Estimates, from a fitted model

Columns: ML-estimated thermal conductivity [W/(m K)]; ML-estimated hardness [GPa]; ML-estimated bulk modulus [GPa]
TiSc2Na4F14, 2.5 2.30 44.1
CuScSeO, 2.3 3.68 94
ScInNi, 16 5.0 102
Yb2Ho2Si6Bi2O21, 3.3 8.9 134
SnN4, 14 4.89 58
CsPb2Br4.99Cl0.01, 0.31 0.324 12.8
WRuMgO5, 3.5 7.9 129
Eu1.8Sm0.2TeO2, 2.6 4.01 79